The Li_{Cd} defect in monoclinic Mg5CdO6 [#12] (in the growth that favours it most) was studied in ML-r2SCAN with HSE06 band edges (remark: further charges may be stable), where its formation energy with Fermi level in mid gap equals -0.99 eV.
A vanadium-on-Ga substitution in tetragonal CuZn2GaTe4 [#121] was studied in an ML model of the study of a defect (r2SCAN, against HSE06's band edges) (remark: further charges may be stable), where its defect's formation energy in mid-gap, under the growth that favours it equals 0.80 eV.
Within ML-r2SCAN with HSE06 band edges, the Nb_{Si} defect in monoclinic Cd2Si2AsP3 [#5] (in the growth that favours it most) (remark: further charges may be stable) is found to have a formation energy with Fermi level in mid gap of 2.25 eV.
Within ML-r2SCAN with HSE06 band edges, the Ge_{P} defect in monoclinic PdP2 [#15] (in the growth that favours it most) (remark: further charges may be stable) is found to have a formation energy with Fermi level in mid gap of 0.71 eV.
The Fe_{Ga} defect in monoclinic AcGa3N4 [#8] was studied in an ML model of the study of a defect (r2SCAN, against HSE06's band edges) (remark: further charges may be stable), where its defect's formation energy in mid-gap, under the growth that favours it equals 0.47 eV.
Within an ML model of the study of a defect (r2SCAN+rVV10, against HSE06's band edges, with one trapped carrier's self-interaction removed), Si on Sb's site in RbSbO2 [C2/c] (remark: further charges may be stable) is found to have a defect's formation energy in mid-gap, under the growth that favours it of 2.57 eV.
Within ML-r2SCAN with HSE06 band edges, the O_{N} defect in triclinic Sr5Mo2N7 [#2] (in the growth that favours it most) (remark: further charges may be stable) is found to have a formation energy with Fermi level in mid gap of 0.67 eV.
Within ML-r2SCAN with HSE06 band edges, the Al_{Ge} defect in tetragonal CdZnGe2As4 [#82] (in the growth that favours it most) (remark: further charges may be stable) is found to have a formation energy with Fermi level in mid gap of 0.15 eV.
The Te_{i} defect in trigonal NaAsTeO6 [#163] (in the growth that favours it most) was studied in ML-r2SCAN with HSE06 band edges (remark: further charges may be stable), where its formation energy with Fermi level in mid gap equals 3.58 eV.
Within an ML model of the study of a defect (r2SCAN, against HSE06's band edges), the Ni_{O} defect in monoclinic Na2CaGeS3O13 [#4] (remark: further charges may be stable) is found to have a defect's formation energy in mid-gap, under the growth that favours it of 2.67 eV.
The As_{N} defect in L-Mg2NF (in the growth that favours it most) was studied in ML-r2SCAN with HSE06 band edges (remark: further charges may be stable), where its formation energy with Fermi level in mid gap equals 3.12 eV.
The Sm_{Zn} defect in orthorhombic Zn3BeO4 [#31] (in the growth that favours it most) was studied in ML-r2SCAN with HSE06 band edges (remark: further charges may be stable), where its formation energy with Fermi level in mid gap equals 0.40 eV.
Within ML-r2SCAN+rVV10 with HSE06 band edges, the Ga_{Ge} defect in rhombohedral GeSb2Te4 [#160] (in the growth that favours it most) (remark: further charges may be stable) is found to have a formation energy with Fermi level in mid gap of 0.31 eV.
Within ML-r2SCAN with HSE06 band edges, the N_{O} defect in cubic Na3SbO3 [#217] (in the growth that favours it most) (remark: further charges may be stable) is found to have a formation energy with Fermi level in mid gap of 2.56 eV.
Within ML-r2SCAN with HSE06 band edges, the S_{i} defect in tetragonal Be2SSe [#122] (in the growth that favours it most) (remark: further charges may be stable) is found to have a formation energy with Fermi level in mid gap of 3.74 eV.
The Mg_{Se} defect in monoclinic ZnBe2Se3 [#9] (in the growth that favours it most) was studied in ML-r2SCAN with HSE06 band edges (remark: further charges may be stable), where its formation energy with Fermi level in mid gap equals 3.62 eV.